1L-MoTe2 in contact with IrTe2 | ML-r2SCAN+rVV10 with HSE06 band edges (remark: this method failed a lab check) | Schottky barrier Φn: 0.87 eV
Pt(111) on C-ended Ti3AlC(001) (antiperovskite structure) | ML-r2SCAN+rVV10 (remark: this method failed a lab check) | interfacial work of separation: 4.77 J m-2